Cs3Sr2MgBi3O9 (P-1, #2)
functional: ML-DD-r2SCANH with spin-orbit coupling
DD-r²SCANH Eg(min. direct) − Eg(fundamental): 0.05 eV

KPS2 (C2/c, #15)
functional: ML-DD-r2SCANH with spin-orbit coupling
DD-r²SCANH Eg(min. direct) − Eg(fundamental): 0.06 eV